Calculated results with some random noise added

Task: estimate the approximate HSE06 result for an indium vacancy defect next to a silicon dopant on an indium site in ZB InP (remark: Si_In–v_In can rearrange into a lower defect).
Answer: trap level E_t − E_v (0/-) 0.07 eV

Task: estimate the approximate HSE06 result for C on Si's site next to Hf on Si's site in α-quartz SiO2 [P3221] (remark: C_Si–Hf_Si can rearrange into a lower defect).
Answer: trap level E_t − E_v (+/0) 1.45 eV

Task: estimate the approximate HSE06 result for a strontium dopant on a hafnium site next to a strontium dopant on a hafnium site in o-HfO2 [#29] (remark: the host may rearrange around Sr_Hf–Sr_Hf(+2)).
Answer: trap level E_t − E_v (2+/0) 1.03 eV

Task: estimate the approximate HSE06 result for a sulfur vacancy defect next to a fluorine dopant on a sulfur site in 2H-MoS2 (remark: at or just beyond a band edge in HSE06).
Answer: trap level E_t − E_v (-/2-) 1.72 eV

Q: What does approximate HSE06 give for a native oxygen interstitial next to an yttrium dopant on a lanthanum site in hexagonal La2O3 [#164]?
A: The trap level E_t − E_v (2+/0) is 0.89 eV.

Q: What does approximate HSE06 give for a fluorine dopant on an oxygen site in bromellite (BeO)?
A: The trap level E_t − E_v (+/-) is 7.29 eV.

Task: estimate the approximate HSE06 result for a lanthanum dopant on an aluminum site next to a carbon dopant on an oxygen site in α-Al2O3 (remark: the host may rearrange around C_O–La_Al(+2)).
Answer: trap level E_t − E_v (2+/0) 4.11 eV

Task: estimate the approximate HSE06 result for a chlorine interstitial next to substitutional carbon in Si-I (remark: the host may rearrange around C_Si–Cl_i(0)).
Answer: trap level E_t − E_v (0/-) 1.28 eV

Task: estimate the approximate HSE06 result for S on C's site next to Sn on C's site in C [Fd-3m] (remark: S_C–Sn_C(0) has rearranged away from the named sites; the host may rearrange around S_C–Sn_C(0); S_C–Sn_C(0) may not be converged).
Answer: trap level E_t − E_v (+/0) 3.34 eV

Q: What does approximate HSE06 give for a zinc dopant on a gallium site next to a hafnium dopant on a gallium site in monoclinic Ga2O3?
A: The trap level E_t − E_v (+/0) is 0.51 eV.

Q: What does approximate HSE06 give for a tin dopant on a zinc site next to a tin dopant on a zinc site in wurtzite ZnO [#186] (remark: at or just beyond a band edge in HSE06)?
A: The trap level E_t − E_v (2+/0) is 2.03 eV.

Q: What does approximate HSE06 give for a fluorine interstitial next to a tin dopant on an indium site in InGaZnO4 [#10] (alloy in an ordered configuration) (remark: Sn_In–F_i(+2) can rearrange into a lower defect; Sn_In–F_i(+1) is lower with its parts further apart; the host may rearrange around Sn_In–F_i(+1); Sn_In–F_i can rearrange into a lower defect)?
A: The trap level E_t − E_v (2+/+) is -0.29 eV.

Q: What does approximate HSE06 give for a phosphorus dopant on a silicon site next to a chlorine dopant on a carbon site in 4H-SiC [#186]?
A: The trap level E_t − E_v (2+/+) is 1.75 eV.

Task: estimate the approximate HSE06 result for a silicon dopant on a gallium site next to an arsenic antisite on the gallium site in zinc-blende GaAs [#216] (remark: the host may rearrange around As_Ga–Si_Ga(-1); at or just beyond a band edge in HSE06).
Answer: trap level E_t − E_v (+/-) 1.31 eV

Q: What does approximate HSE06 give for Si on Sc's site next to a vacancy of Sc in cubic Sc2O3 [Ia-3] (remark: the host may rearrange around Si_Sc–v_Sc(+3); the host may rearrange around Si_Sc–v_Sc(+2))?
A: The trap level E_t − E_v (3+/2+) is 1.14 eV.

Q: What does approximate HSE06 give for a fluorine interstitial in c-In2O3 (remark: F_i can rearrange into a lower defect)?
A: The trap level E_t − E_v (0/-) is 1.05 eV.

Q: What does approximate HSE06 give for an oxygen dopant on a nitrogen site next to a germanium dopant on a silicon site in beta-Si3N4?
A: The trap level E_t − E_v (+/-) is 3.2 eV.

Task: estimate the approximate HSE06 result for a silicon dopant on a hafnium site next to a carbon dopant on an oxygen site in ordered Hf0.5Zr0.5O2 [#7] (alloy in an ordered configuration) (remark: the host may rearrange around C_O–Si_Hf(+6); C_O–Si_Hf(+6) may not be converged).
Answer: trap level E_t − E_v (6+/4+) 2.39 eV

Task: estimate the approximate HSE06 result for Ca on Zr's site next to interstitial H in monoclinic ZrO2 [P21/c] (remark: the host may rearrange around Ca_Zr–H_i(+1)).
Answer: trap level E_t − E_v (+/-) 1.37 eV